Surrogate-model predictions

Formula	Method	Remark	Separation work [J/m^2]
Cr3C2(001) grown on Cu2O(110)	ML-predicted r2SCAN+rVV10	this method failed a lab check: work of separation	2.72
Sr(0001) grown on ZrSi2(021)	ML-predicted r2SCAN+rVV10	-	1.95